Values estimated by a neural network (not first-principles results)

δ-NbN(100)/MgSb2O6(100) interface; ML-r2SCAN+rVV10 with HSE06 band edges (remark: this method failed a lab check); electron barrier -0.20 eV
YGe(001)/SrSi6N8(010) interface; ML-r2SCAN+rVV10 with HSE06 band edges (remark: this method failed a lab check); electron barrier 2.19 eV
Fddd TiGe2(111) on Pm-3m PbTiO3(100); ML-r2SCAN+rVV10 with HSE06 band edges (remark: this method failed a lab check); electron barrier 0.50 eV
NiAl(110)/BaTe3(001) interface; ML-r2SCAN+rVV10 with HSE06 band edges (remark: this method failed a lab check); electron barrier 0.39 eV